Estimates, from a fitted model

Columns: ML-estimated Poisson's ratio; ML-estimated formation enthalpy per atom [eV/atom]; ML-estimated total thermal conductivity [W m⁻¹ K⁻¹]; ML-estimated volume per atom [Å^3]
Cu(HS)<sub>2</sub> | 0.32 -0.22 3.46 14.13
PrZr | 0.31 -0.07 11.5 29.0
GeC4N4H10 | 0.28 -0.03 2.42 10.42
MnB<sub>1.39</sub>N<sub>0.61</sub> | 0.23 -0.52 22.7 8.07
Im-3m FeNbN | 0.26 -0.76 23.4 10.86
ZnCo<sub>3</sub>Ge<sub>2</sub> | 0.27 -0.23 24.9 13.40
MgTiPt<sub>2</sub>Sb<sub>2</sub> | 0.31 -0.85 3.28 19.71
Cr2GeOs | 0.28 -0.12 11.0 12.83